Estimates, from a fitted model

Each compound, then its ML-estimated melting temperature T_m [K]
Li8N2O: 1100
Ta$_2$Mg$_4$S$_9$: 1500
Rb2LiSb3C2O13: 1200
SbH$_5$: 170
LiLuPTcO$_8$: 1200
TbRb$_3$Cl$_6$: 1100
CuI$_2$: 650
PtNi$_2$ (I4/mcm): 1700